# Predictions of a model fitted to DFT for known or invented materials

Compound	Space group	Functional	Remark	Result
amorphous W47Sn45Hf8 oxide	-	ML-r2SCAN+rVV10	a learned potential made the glass	density (d) 6.32 g/cm3
Zr2Ni on a germanium(110) substrate	-	ML-r2SCAN with HSE06 band edges	this method failed a lab check	electron barrier height 0.55 eV
non-crystalline boron silicon oxynitride (B0.54Si0.46O1.053N0.451)	-	ML-DFT-r2SCAN	a learned potential made the glass	ε_s 4.32
RbH2PO3S	Cm	ML-DFT-r2SCAN	-	electron effective mass 0.47 m0